ML estimates for real and hypothetical materials

With ML-HSE06+D3, we obtain for rhombohedral BiYTe3 in R3m a formation energy of -0.9 eV/atom. Calculations on orthorhombic Sc3HoS6 in Cmc2_1 with ML-r2SCAN+rVV10 yield a mean lattice thermal conductivity with one isotope of each element at 300 K by the Boltzmann equation in r2SCAN of 2.6 W/(m K). Calculations on the Hg0.4375Zn0.1875Mg0.375S/GaP0.5As0.5 heterojunction, coherently strained to (110)-oriented Ge with ML-HSE06 with spin–orbit coupling (remark: this method failed a lab check) yield an electron barrier from the first layer into the second of 0.8 eV. Calculations on Hf3Te2 in I4/mmm with ML-DFT-r2SCAN yield a resistivity at 300 K of 52 μΩ cm. With ML-r2SCAN+rVV10, we obtain for a-In–As–Se (24 at.% In, 22 at.% As and 54 at.% Se) (remark: a learned potential made the glass) a Young's modulus of 26 GPa. Calculations on monoclinic Ca4Cu3Si in Pm with ML-DFT-r2SCAN yield a formation energy of -0.2 eV/atom. With ML-r2SCANh, we obtain for triclinic Ho23Fe8SbO48 in P1 a formation energy of -3.3 eV/atom. With ML-DFT-r2SCAN, we obtain for Y2TiPt9 in P4/mmm a shear modulus of 87 GPa. Calculations on a-As–Te (66 at.% As and 34 at.% Te) with ML-r2SCAN+D3 (remark: a learned potential made the glass) yield a formation energy of 0.1 eV/atom. With ML-DFT-r2SCAN, we obtain for Ca8Pd2Zn in Cm a shear modulus of 11 GPa. Calculations on the point defect Sr_{Rb} in orthorhombic K3RbO2 in Ibam with ML-DFT-HSE06 (remark: further charges may be stable) yield a transition level above valence band (+1/0) of 2.8 eV. Calculations on amorphous Al51Nb37Zr12 oxide with ML-r2SCAN with HSE06's shift (remark: a learned potential made the glass; this method failed a lab check) yield an estimated Tauc gap of 4.4 eV.